These calculated values have been blurred a little, so none is exact.

[approximate hybrid DFT (HSE06)] The trap depth Ec − Et (2+/0) for a pair made of an O substitutional on P and a Si substitutional on Ga (O(P)–Si(Ga)) in zinc-blende gallium monophosphide is about 1.2 eV.
Note that the approximate r2SCAN+rVV10 with HSE06 band edges conduction band discontinuity ΔEc (positive if higher in Sb2Te2Se) for 1L-Sb2Te2Se/1L-SiH is -2.0 eV.
The predicted rigid work of separation for crystalline HfMo/alumina (remark: a learned potential made the glass), using approximate DFT (r2SCAN), is 3.7 J/m2.
The value we adopt for the approximate r2SCAN+rVV10 work of separation of Au(111) on B-ended ScB2(11−21) (aluminium diboride structure) is 3.0 J/m2.
For a system consisting of a pair made of a Mo substitutional on In and H at an interstitial site (Mo(In)–H(i)) in bixbyite indium sesquioxide, the approximate hybrid DFT (HSE06) trap depth Ec − Et (3+/2+) is about 0.6 eV.
In the case of migration of the Pd(Pt)–V(Pt) pair in Pt (platinum) (Fm-3m, fcc), the activation energy of diffusion from approximate DFT (r2SCAN) is about 1.7 eV.
In approximate hybrid DFT (HSE06), the metastable trap level Et − Ev (3+/2+) associated with a pair made of a vacancy on the Se sublattice and a vacancy on the Se sublattice (V(Se)–V(Se)) in sphalerite zinc monoselenide is -0.08 eV.
Using approximate hybrid DFT (HSE06), we find that the trap level Et − Ev (+/0) for a pair made of a Re substitutional on Mo and a Se substitutional on S (Re(Mo)–Se(S)) in molybdenite (molybdenum(IV) sulfide) (P63/mmc) is about 0.7 eV.
Modelling a pair made of a Mg substitutional on Ti and a Nb substitutional on Ti (Mg(Ti)–Nb(Ti)) in anatase titanium(IV) oxide (I41/amd) with approximate hybrid DFT (HSE06), one finds that the pair binding energy (neutral defects, isolated defects minus complex) is 2.39 eV.
If you need the single-vacancy formation energy for migration of the Ag(Ru)–V(Ru) pair in Ru (elemental ruthenium) (P63/mmc, hcp), approximate DFT (r2SCAN) gives about 2.73 eV.
We consider the R-3m NaHoS2(10-14)/I4/mmm barium peroxide (001) interface (remark: 4f levels left out), for which the approximate r2SCAN+rVV10 with HSE06 band edges valence band discontinuity ΔEv (positive if higher in NaHoS2) is 1.07 eV.
Our approximate r2SCAN+rVV10 with HSE06 band edges estimate of the conduction band discontinuity ΔEc (positive if higher in Mo0.25W0.75Te2) for Mo0.25W0.75Te2 on PtSe2 is about 0.3 eV.
Result for the Pnma Ca3SiO(110)/P21/c Ag2SiS3(10-1) interface, approximate r2SCAN+rVV10 with HSE06 band edges level, conduction band discontinuity ΔEc (positive if higher in Ca3SiO): about 0.57 eV.
In the case of a pair made of a N substitutional on C and a vacancy on the Si sublattice (N(C)–V(Si)) in 4H-carborundum (remark: N_C–v_Si can rearrange into a lower defect; v_Si can rearrange into a lower defect), the pair binding energy (neutral defects, isolated defects minus complex) from approximate hybrid DFT (HSE06) is about 4.0 eV.
